monoclinic CsKSiSeS2 [C2/m] | ML-r2SCAN+rVV10 shifted to the HSE06 gap | refractive index at 589 nm: 2.01
orthorhombic Mo3O4 [Pbcm] | ML-r2SCAN+U shifted to the HSE06 gap | refractive index at 589 nm: 3.33
orthorhombic ordered CsBr0.75Cl0.25 [Cmmm] | ML-r2SCAN+rVV10 shifted to the HSE06 gap | refractive index at 589 nm: 1.63
rhombohedral FrBa2Zn2F9 [R3m] | ML-r2SCAN shifted to the HSE06 gap | refractive index at 589 nm: 1.58
Sr3AsF3 [Pm-3m] | ML-r2SCAN+rVV10 shifted to the HSE06 gap | refractive index at 589 nm: 2.27
orthorhombic Cs5Au3Br2Cl6 [Cmcm] | ML-r2SCAN+rVV10 shifted to the HSE06 gap | refractive index at 589 nm: 1.81
trigonal MgZn2N2 [P-3m1] | ML-r2SCAN shifted to the HSE06 gap | refractive index at 589 nm: 2.77
LaMgO(AsO4) [P-1] | ML-r2SCAN shifted to the HSE06 gap | refractive index at 589 nm: 1.83